Values estimated by a neural network for real and hypothetical materials:

compound & symmetry & functional & result \\
\hline
BaMg$_2$S$_3$ & No. 63 & ML-HSEsol & mean atomic volume 23.3 Å^3/atom \\
Ca$_{12}$Pd$_6$Sn & No. 204 & ML-r²SCAN & elastic stiffness constant C$_{44}$ 17.4 GPa \\
Sr$_3$Zn$_4$Ge$_4$ & No. 71 & ML-r²SCAN & net magnetic moment μ 0.000 μ_B/atom \\
Sm$_2$O$_3$ & No. 62 & ML-r2SCAN+rVV10 & mean atomic volume 14.3 Å^3/atom \\